Approximate values: calculated results with some random noise added.

Approximate HSE puts the E_b for neutral pair from neutral constituents (energy released on pairing) for a C–C defect pair (C_O–C_O) in monoclinic HfO₂ (P2₁/c) (remark: a level of C_O–C_O may be missing) at 5.59 eV.
The value we adopt for the approximate r2SCAN+rVV10 with HSE06 band edges E_v(Sb₂Se₃) - E_v(SrZnF₄) of the Sb₂Se₃(100)/SrZnF₄(001) heterointerface is about 4.10 eV.
Approximate dielectric-dependent hybrid + SOC | β-Al₁.₅In₀.₅O₃/β-Al₀.₇₅In₀.₅Ga₀.₇₅O₃, (2̄01) orientation, at the in-plane lattice constant of β-Ga₂O₃ | E_c(β-Al₀.₇₅In₀.₅Ga₀.₇₅O₃) - E_c(β-Al₁.₅In₀.₅O₃) | about -0.72 eV
When a Zn–Cu defect pair (Zn_Si–Cuᵢ) in diamond cubic Si (Fd3̄m) is treated with approximate HSE, the E_b for neutral pair from neutral constituents (energy released on pairing) is 2.1 eV.
